# A fitted model's guesses for materials that may not exist (not simulated directly)

[ML-r²SCAN] InIr8Sc3 (P3m1): Im ε_inter at ħω = 5 eV = 8.7
[ML-r²SCAN] Cu3Si2 (R-3m): Im ε_inter at ħω = 5 eV = 7.54
[ML-r²SCAN] Al7SnTaTi6 (P213): Im ε_inter at ħω = 5 eV = 12.3
[ML-r²SCAN] CoPrSn2 (P21/m): Im ε_inter at ħω = 5 eV = 9.9
[ML-r²SCAN] YNi2Zn2 (I4/mmm): Im ε_inter at ħω = 5 eV = 4.76
[ML-r²SCAN] Ca4NiPt (P4/mmm): Im ε_inter at ħω = 5 eV = 3.58
[ML-r²SCAN+rVV10] IrTi4 (Cmce): Im ε_inter at ħω = 5 eV = 10.3
[ML-r²SCAN] CuFZr4 (I422): Im ε_inter at ħω = 5 eV = 7.31
[ML-r²SCAN] NOsAs (P-62m): Im ε_inter at ħω = 5 eV = 12.7
[ML-r²SCAN] Ti4ZnC2In (P-6m2): Im ε_inter at ħω = 5 eV = 10.7
[ML-r²SCAN] CNiSr2Ti (P4/mmm): Im ε_inter at ħω = 5 eV = 3.87
[ML-r²SCAN] TiIr4Zn2Sn (P4/mmm): Im ε_inter at ħω = 5 eV = 9.9